A fitted model's guesses for known or invented materials (not simulated directly).

At the ML-r2SCAN meta-GGA level, Sr2Ca5Pt5 (space group #186) shows an interband contribution to ε_2 at 3 eV of 7.56. According to ML-r2SCAN meta-GGA, ThCo2Pt5 (space group #69) has an interband contribution to ε_2 at 2 eV of 26.8. At the ML-r²SCAN+U shifted to the HSE06 gap level, Cs2PaV3Ni2O10 (space group #11) shows an energy at which direct absorption first reaches 10 per micrometre of 2.98 eV. According to ML-r2SCAN meta-GGA, Zn10GaCo8Pt (space group #11) has a visible light transmission (VLT) through a 10 nm film of 24.6 %. At the ML-r2SCAN meta-GGA level, SrIr2Ga3 (space group Cmcm) shows a C33 of 249 GPa. At the ML-r2SCAN meta-GGA level, ZnH2P2O7 (space group #15) shows a C44 of 38.4 GPa. At the ML-r2SCAN meta-GGA level, Hf3Au2CuGe3 (space group P-62m) shows a bandgap calculated with spin–orbit coupling (SOC) of 0.00 eV. At the ML-r2SCAN meta-GGA level, NiPt6Fe2 (space group #12) shows an unscreened free-carrier plasma energy ħω_p of 4.67 eV.